Estimates, from a fitted model

compound | ML-estimated elastic constant C11 [GPa]
N3Ga is 89
CdIn3Ag3SeS6 is 85
MnAlAg2 is 108
V0.4Ta0.6 is 261
KB4.536Ge1.134 is 249
KZn3NbF12 is 92
TbAlCo is 137
TiCrCo is 289
CaNiSn is 111
Sn0.1Si0.9O2 is 94
Sr(HO)2 is 87
PrTl5 is 62
K3Mn2CuO8 is 64
Sc4NiH6 is 170
K3AgCr2O8 is 53
Ce0.2La0.8 is 38.4
Br6K4Mg is 33.0
Sb0.95Se0.05 is 83
K2SBr6 is 22.7
Na6PO5I is 72
Mn3Al2Si2.7Ge0.3O12 is 307
Ni2CoGa (Fm-3m) is 185
MnCoO (No. 225) is 216
SiPMo is 366
MoI0.02Br5.98 is 17.2
BaRuCl6 (R-3) is 30.2
BeSeNi is 162
Ho0.9Sc0.1Ni2Sb2C is 213
Tl2Al2HgTe5 is 37.4
LiI0.95F0.05 is 30.7
MoBSn (No. 216) is 301
Pt2P is 293